Task: estimate the ML-DFT-HSE06 result for Br on Se's site in TiSe3 [P21/m] (remark: further charges may be stable).
Answer: (0/1+) defect level above the top of the valence band 0.66 eV

Task: estimate the ML model of the study of adsorption in HSE06 (starting from r²SCAN's structures) result for the (001) surface of Sb2Ga4O9 [Pbam].
Answer: ΔE$_{ads}$(OH) at the HSE06 level 1.97 eV

Task: estimate the ML-r²SCAN with hybrid band edges result for an amorphous Si$_{0.5}$Sn$_{0.5}$O$_{1.71}$N$_{0.19}$ gate dielectric on 4H-SiC (remark: a learned potential made the glass; this method failed a lab check).
Answer: conduction-band offset ΔE$_{c}$ (Si$_{0.5}$Sn$_{0.5}$O$_{1.71}$N$_{0.19}$ relative to 4H-SiC) -0.35 eV

Q: What does ML-HSE06 + SOC give for AlSb/In$_{0.3125}$Al$_{0.6875}$As$_{0.875}$P$_{0.125}$ on GaSb(001) (remark: this method failed a lab check)?
A: The valence band offset ΔE$_{v}$ (positive if lower in In$_{0.3125}$Al$_{0.6875}$As$_{0.875}$P$_{0.125}$) is 0.34 eV.